LaTiSbO₆ (R3) | ML-r²SCAN | ion-clamped dielectric constant (r²SCAN) 4.35
BaHf(BO₃)₂ (R-3) | ML-PBE0 | clamped-ion dielectric permittivity ε(∞) 2.98
Al₄As₃PS₁₂O₄ (P1) | ML-r²SCAN | clamped-ion dielectric permittivity ε(∞) 4.58
NdBi3O6 (R-3) | ML-HSE | clamped-ion dielectric permittivity ε(∞) 4.87
SmFe₃(YbO₃)₄ (R32) | ML-HSE | clamped-ion dielectric permittivity ε(∞) 4.45
CsYZnS₃ (Cmcm) | ML-HSE | clamped-ion dielectric permittivity ε(∞) 4.33
Sr₃₅InSb₃Te₂₈S₁₃ (Immm) | ML-r²SCAN and r²SCAN+rVV10 | clamped-ion dielectric permittivity ε(∞) 6.09
Rb₂LiAlP₂ (P-1) | ML-r²SCAN | clamped-ion dielectric permittivity ε(∞) 5.42
AgSbO₂ (P2₁/m) | ML-r²SCAN and r²SCAN+rVV10 | clamped-ion dielectric permittivity ε(∞) 5.55
Mg2SbN3 (Cmc21) | ML-r²SCAN | clamped-ion dielectric permittivity ε(∞) 4.96
Sn₃GeS₆ (P2₁/m) | ML-r²SCAN and r²SCAN+rVV10 | clamped-ion dielectric permittivity ε(∞) 9.2
SrCaMgSbAs (Cmc2₁) | ML-r²SCAN and r²SCAN+rVV10 | clamped-ion dielectric permittivity ε(∞) 8.3